triclinic Mg<sub>4</sub>HfN<sub>4</sub>(10-1) surface (P-1), from the bulk band edges
functional: ML-DFT-HSE06
valence band maximum below the vacuum level: 4.7 eV